Output of a DFT surrogate for known or invented materials (not first-principles results):

crystal  symmetry  case  functional  remark  ionisation energy [eV]
RaPH<sub>4</sub>IO<sub>5</sub>(101)  Pnma, no. 62  from the bulk band edges  ML-r²SCAN+rVV10  -  6.27
CaFeP<sub>2</sub>O<sub>7</sub>(102)  P-1, no. 2  from the bulk band edges  ML-HSE  -  6.47
Cu<sub>2</sub>ZnSi<sub>2</sub>O<sub>7</sub>(1-10)  P-1, no. 2  from the bulk band edges  ML-r²SCAN+U  -  6.96
CaAs<sub>10</sub>O<sub>10</sub>S<sub>6</sub>(10-1)  C2/c, no. 15  from the bulk band edges  ML-HSE  -  6.00
ReAlGe(112)  I4mm, no. 107  from the bulk band edges  ML-r²SCAN  -  4.48
copper aluminium disulphide (CuAlS<sub>2</sub>)  I-42d, no. 122  (110) slab, from the bulk band edges  ML-HSE  -  6.32
dicesium chromate (Cs<sub>2</sub>CrO<sub>4</sub>)  Pnma, no. 62  (001) slab, from the bulk band edges  ML-r²SCAN  -  5.58
Y<sub>3</sub>PmO<sub>6</sub>(0001)  R-3, no. 148  from the bulk band edges  ML-HSE  4f levels left out  4.76
MgGe(SO<sub>4</sub>)<sub>3</sub>(11-20)  R3c, no. 161  from the bulk band edges  ML-r²SCAN+U  -  10.24
elemental silicon (Si)  Pnna, no. 52  (011) slab, from the bulk band edges  ML-r²SCAN  -  5.01
Ba<sub>2</sub>Sc<sub>2</sub>(Bi<sub>2</sub>O<sub>5</sub>)(BiO<sub>3</sub>)<sub>2</sub>(101)  C2/c, no. 15  from the bulk band edges  ML-r²SCAN  -  4.91
Ca<sub>4</sub>Al<sub>7</sub>InO<sub>16</sub>(100)  Fdd2, no. 43  from the bulk band edges  ML-r²SCAN  -  6.66